Estimates for ideal, clean interfaces

Al3Sc(111) on NiGe(111) (MnP structure) / ML-r2SCAN+rVV10 (remark: this method has passed no lab check, and failed one on pairs that react) / work of separation 2.36 J/m2
I4/mmm Mn2Au(001)/P6_3/mmc Ti2GaN(0001) interface / ML-r2SCAN+rVV10 / work of separation 3.79 J/m2